Predictions of a model fitted to DFT (not first-principles results)

We ran ML-r2SCAN meta-GGA on the neutral point defect V_Ni in Ga₄NiNd [Cmcm] (Ni-rich growth conditions) and found that its E_f is 1.33 eV.
We ran an ML model of the study of adsorption in HSE06 (starting from r2SCAN's structures) on a (111)-oriented Sn₃Co surface [Pm3̄m] and found that its HSE06 adsorption energy of OH is 0.27 eV.
When Si₀.₆₁La₀.₂₈Al₀.₁₁O₀.₈₂₉N₀.₆₅₁ glass is calculated with ML-r2SCAN+rVV10 (remark: a learned potential made the glass), the density (d) is 4.10 g/cm3.
When the (11-1) surface of AuTaO4 [C2/c] (from the bulk band edges) is calculated with ML-HSE06 hybrid DFT, the valence band maximum below the vacuum level is 8.12 eV.
When Ge₂₅As₇Sb₁₅Te₂₄Se₂₉ glass is calculated with an ML model of a learned potential, the mass per unit volume is 5.08 g/cm3.
When the (100) surface of V2TcRu [Fm-3m] is calculated with ML-r2SCAN meta-GGA, the work function Φ is 3.74 eV.
We ran ML-r2SCAN meta-GGA on Ni₃Ca₂Si₂ [Pmma] and found that its intraband plasma frequency is 2.91 eV.
When Sr2Ir2ZnAl [Ibam] is calculated with ML-r2SCAN meta-GGA, the bulk modulus K is 66 GPa.